Surrogate-model predictions

We ran ML-hybrid DFT (HSE06) on a vacancy on the carbon sublattice adjacent to indium at the carbon position in 3C-carborundum and found that its binding energy (positive if they attract) (In_C(-1) + v_C(+1) → In_C–v_C(0)) is 2.57 eV.
We ran ML-predicted hybrid DFT (HSE06) on manganese at an interstitial site adjacent to lanthanum at the zirconium position in monoclinic zirconium oxide (remark: shallow levels aren't counted) and found that its transition level above valence band (0/-1) is 3.71 eV.
We ran surrogate hybrid DFT (HSE06) on Al on Hf's site next to Te on O's site in HfO2 in Pca21 and found that its binding energy (positive if they attract) (Al_Hf(-1) + Te_O(0) → Al_Hf–Te_O(-1)) is 1.33 eV.
We ran surrogate hybrid DFT (HSE06) on scandium at the aluminum position adjacent to iron at the aluminum position in wurtzite aluminium nitride in P6₃mc and found that its binding energy (positive if they attract) (Fe_Al(+1) + Sc_Al(0) → Fe_Al–Sc_Al(+1)) is 0.12 eV.
When nickel at an interstitial site adjacent to gold at a substitutional site in c-elemental silicon is calculated with ML-estimated hybrid DFT (HSE06) (remark: shallow levels aren't counted), the transition level above valence band (+1/0) is 0.2 eV.
We ran surrogate hybrid DFT (HSE06) on hydrogen at an interstitial site adjacent to tellurium at the phosphorus position in zincblende indium(III) phosphide and found that its binding energy (positive if they attract) (Te_P(+1) + H_i(+1) → Te_P–H_i(+2)) is -0.37 eV.
When cobalt at an interstitial site adjacent to tin at the aluminum position in theta-aluminium oxide is calculated with surrogate hybrid DFT (HSE06) (remark: shallow levels aren't counted), the transition level above valence band (0/-1) is 5.9 eV.
We ran surrogate hybrid DFT (HSE06) on F on O's site next to Na on Si's site in α-quartz SiO2 in P3221 and found that its binding energy (positive if they attract) (F_O(+1) + Na_Si(-3) → F_O–Na_Si(-2)) is 4.72 eV.
We ran estimated hybrid DFT (HSE06) on scandium at the gallium position adjacent to sulfur at the oxygen position in β-gallia (remark: shallow levels aren't counted) and found that its transition level above valence band (+4/+2) is 1.23 eV.
We ran estimated hybrid DFT (HSE06) on lithium at an interstitial site adjacent to carbon at the oxygen position in monoclinic ordered Hf₀.₅Zr₀.₅O₂ in Pc (an ordered alloy) and found that its binding energy (positive if they attract) (C_O(-2) + Li_i(+1) → C_O–Li_i(-1)) is 0.64 eV.